{"compound": "cubic NiIr3", "space_group": "Pm-3n", "method": "ML-r²SCAN", "reflectivity for light of wavelength 450 nm [%]": 73}
{"compound": "orthorhombic PdLuAs", "space_group": "Pnma", "method": "ML-r²SCAN", "reflectivity for light of wavelength 450 nm [%]": 46}